Read every value below as a machine-learned estimate of what the stated method would give, not as a calculation or measurement. Some random noise has been added.

With exchange and correlation described by ML-r2SCAN+rVV10, the work of separation after relaxation for Au (001)/VC (001) with 4.2 atoms of O per square nanometre between film and substrate (remark: this method has passed no lab check, and failed one on pairs that react) is about 0.93 J m-2.
For a defect pair of the Cr interstitial and Re on a lattice site (Cr_i–Re_C) in cubic diamond (C), the ML-DFT-HSE06 binding energy (positive if they attract) (between neutral defects) is 4.5 eV.
ML-DFT-r2SCAN | an interface between Al$_{0.9}$Mg$_{0.1}$O$_{1.45}$ and SiGe (001) containing the N_Si substitutional defect (remark: an idealized interface; a learned potential made the glass) | energy of segregation (dopant at the optimal interface site minus dopant in the semiconductor) | -1.9 eV
For the Co interstitial where BaSi$_{6}$ meets Si (001) (remark: an idealized interface), the bulk-to-interface transfer energy (dopant energy at the best interface site minus that in the semiconductor) at the ML-DFT-r2SCAN level of theory is -0.7 eV.
The ML-DFT-HSE06 number for the E_bind for neutral pair from neutral constituents (positive means attraction) of the (Va_Ca + S_F) complex in fluorite calcium difluoride is 4.1 eV.
ML-DFT-r2SCAN puts the dopant segregation energy (best interface site relative to the semiconductor interior, negative if the interface is preferred) for one Sb atom in place of a host Ge atom at an interface site in the ZrSi$_{2}$/Ge (110) stack (remark: an idealized interface) at -1.8 eV.
Using ML-DFT-r2SCAN, we find that the interfacial dopant segregation energy for the Zn (hcp)/Si (110) interface with the Bi-on-Si substitution (remark: an idealized interface) is about -1.72 eV.
In ML-DFT-HSE06, the interstitial trapping energy (energy before capture minus energy after, neutral charge states throughout) associated with the defect in diamond cubic silicon made by adding a single Ag interstitial to a cluster of four In substituted next to a vacancy is 1.81 eV.
Going by ML-DFT-HSE06, the binding energy E_b (isolated defects minus complex) for neutral pair from neutral constituents for an Ag interstitial neighboring a Sc interstitial (Agᵢ–Scᵢ) in zinc-blende Si₀.₅Ge₀.₅ (ordered alloy structure) should be 0.60 eV.
The ML-DFT-HSE06 E_bind (energy released on pairing) for neutral defects for an Ag substitutional on Ga adjacent to an As substitutional on P in zinc-blende gallium(III) phosphide is 0.4 eV.
Entry for one Zr atom in an interstitial position bound to a complex of one vacancy and four C on adjoining lattice sites in elemental silicon (Si): ML-DFT-HSE06 trap binding energy (last interstitial only, all species neutral, positive if trapped) = 5.68 eV.
The table lists the ML-DFT-HSE06 neutral-pair binding energy for monolayer MoTe$_{2}$ containing one B atom in place of a host Te atom and the Al adatom as nearest neighbours as about 1.9 eV.
In the ML-r2SCAN+rVV10 description of the Mo (110)-on-AlPO$_{4}$ (10$\bar{1}$2) interface carrying 1.3e15 atoms/cm² of B (remark: this method failed a lab check: a work of adhesion's change between two substrates), the relaxed film-substrate work of separation is 0.9 J m-2.
ML-r2SCAN+rVV10 work of separation for a film of TiN (001) on quartz-structured SiO$_{2}$ (0001) with 0.46 ML of N at the interface (remark: this method failed a lab check: a work of adhesion's change between two substrates): 0.3 J m-2.
Within the ML-r2SCAN+rVV10 approximation, the relaxed film-substrate work of separation for the Bi (0001)/CoSi$_{2}$ (110) junction incorporating 1.57 ML of Cr (remark: this method has passed no lab check, and failed one on pairs that react) takes the value about 1.6 J m-2.
